compound, symmetry, functional, elastic constant C13 [GPa]
NbTa2Zn6, C222, ML-r2SCAN meta-GGA, 98
Y₃Sc₃Ga₄Rh₂, "Pm, monoclinic", ML-r2SCAN meta-GGA, 58